Task: estimate the ML-r2SCAN result for a (111)-oriented cubic Hf₃ScN₄ surface (space group Pm3̄m).
Answer: ΔE_OH* (r2SCAN) -2.70 eV

Task: estimate the ML-RPBE result for the (001) surface of Ta2Ge (space group I4/mcm).
Answer: RPBE-calculated adsorption energy E_ads for OH -1.75 eV

Q: What does an ML model of the study of adsorption in HSE06+D4 (starting from r2SCAN's structures) give for a (415̄0)-oriented rhombohedral Am₃O₃S surface (space group R3̄)?
A: The E_ads(H) from HSE06+D4 is -0.52 eV.

Task: estimate the ML model of the study of adsorption in HSE06+D4 (starting from r2SCAN+rVV10's structures) result for a (100)-oriented tetragonal ordered Al₀.₂₅Ga₀.₇₅AsO₄ surface (space group I4̄).
Answer: E_ads(S) from HSE06+D4 0.58 eV

Task: estimate the ML-RPBE result for a (100)-oriented orthorhombic Ga₂BaB₂O₇ surface (space group Cmcm).
Answer: energy of hydrogen adsorption with the revised Perdew–Burke–Ernzerhof (RPBE) functional 0.56 eV

Task: estimate the ML model of the study of adsorption in HSE06 (starting from r2SCAN's structures) result for the (011) surface of Mg2TiSn5Ir (space group P-1).
Answer: DFT-HSE06 adsorption energy of atomic hydrogen -0.27 eV

Task: estimate the ML-r2SCAN result for a (101̄0)-oriented rhombohedral Pd₆Sn₄Ni₈Ga₁₅Sr₃ surface (space group R3̄m).
Answer: ΔE_CH₃* (r2SCAN) 0.44 eV

Task: estimate the ML-RPBE result for a (101̄0)-oriented hexagonal AlSn₂N surface (space group P6₃/mmc).
Answer: RPBE-calculated adsorption energy E_ads for CO -0.36 eV

Q: What does ML-RPBE give for a (112)-oriented orthorhombic Ga₈Pt₃Lu₃ surface (space group Cmcm)?
A: The energy of hydrogen adsorption with the revised Perdew–Burke–Ernzerhof (RPBE) functional is -0.20 eV.

Task: estimate the ML-r2SCAN result for the (0001) surface of Nb2SnC (space group P63/mmc).
Answer: r²SCAN adsorption energy of F -2.51 eV

Q: What does ML-RPBE give for a (0001)-oriented rhombohedral Al₃Si₂P₃ surface (space group R3m)?
A: The energy of hydrogen adsorption with the revised Perdew–Burke–Ernzerhof (RPBE) functional is -0.15 eV.

Task: estimate the ML model of the study of adsorption in HSE06 (starting from r2SCAN's structures) result for the (10-17) surface of LuAgSe2 (space group R-3m).
Answer: ΔE_ads(CO) at the HSE06 level -0.46 eV